Throughout this document, values are a machine-learned model's estimates of what the named functional would produce, not calculations or measurements. Some random noise has been added.

Turning to the TiAl(101)/Al-terminated Ti₂AlN(0001) (211 MAX structure) interface with Cl at a dose of 1.1e15 cm^-2 (remark: not checked against measurements), the ML-predicted r2SCAN relaxed separation work amounts to 0.5 J/m2.
We consider TiN(001) deposited over 2.1 atoms of B per square nanometre on Ti-terminated Ti₃AlC₂(0001) (312 MAX structure) (remark: this method has passed no lab check, and failed one on pairs that react), for which the ML-predicted r²SCAN+rVV10 work of separation (relaxed separated slabs minus the joined interface, per unit area, with the impurity on its preferred side) is 3.0 J/m2.
If ML-predicted r2SCAN is used for a layer of In(101) on a substrate of VB(111) (CrB structure) with 13.7 B atoms per square nanometre sandwiched between them (remark: not checked against measurements), the resulting work of separation after relaxation is 0.9 J/m2.
The ML-predicted r2SCAN prediction for the work of separation after relaxation of Cr(110) on HfO₂(-111) (baddeleyite structure) with F at 3/4 monolayer coverage where the two meet (remark: not checked against measurements) is about 0.6 J/m2.
The ML-predicted r²SCAN+rVV10 data give the film-substrate work of separation (including relaxation, with the impurity remaining on the surface where it is more stable) for W(110) on SiO₂(101) (α-cristobalite structure) with 3.7 Cl atoms per square nanometre trapped beneath the film (remark: this method failed a lab check: a work of adhesion's change between two substrates) as about 0.30 J/m2.
For a system consisting of the RuAl(110)/ReB₂(10-10) (rhenium diboride structure) interface with Cl impurities at 2.8e14 cm⁻² (remark: this method has passed no lab check, and failed one on pairs that react), the ML-predicted r²SCAN+rVV10 work of separation (relaxed separated slabs minus the joined interface, per unit area, with the impurity on its preferred side) is about 1.8 J/m2.
Using ML-predicted r²SCAN+rVV10, we find that the work of separation (relaxed, with the impurity staying on whichever surface gives the lower energy) for an overlayer of Sc(0001) on In₂O₃(110) (bixbyite structure) with 1.2e15 atoms/cm² of B at the buried interface (remark: this method failed a lab check: a work of adhesion's change between two substrates) is 4.6 J/m2.
As for the Mo(110)-on-ZrO₂(101) (tetragonal zirconia structure) interface carrying S at 5.9 atoms per nm² (remark: not checked against measurements), the relaxed separation energy per unit area with ML-predicted r2SCAN comes out at 0.2 J/m2.
Note that the ML-predicted r²SCAN+rVV10 separation energy per unit area (after relaxation, impurity kept on the side that minimizes the energy) for a layer of Pd(111) on a substrate of MgAl₂O₄(001) (spinel structure) with 2/3 ML of F sandwiched between them (remark: this method failed a lab check: a work of adhesion's change between two substrates) is about 1.00 J/m2.
The relaxed work of adhesion that ML-predicted r²SCAN+rVV10 assigns to Pt(111) bonded to O-terminated PtCoO₂(0001) (delafossite structure) with 6.3e14 Cl atoms per square centimetre in between (remark: this method has passed no lab check, and failed one on pairs that react) is 0.2 J/m2.
Turning to the Tl(0001)-on-W₂C(111) (ζ-Fe2N structure) interface carrying Mn at 1.21 monolayer coverage (remark: not checked against measurements), the ML-predicted r2SCAN relaxed work of adhesion amounts to 2.1 J/m2.
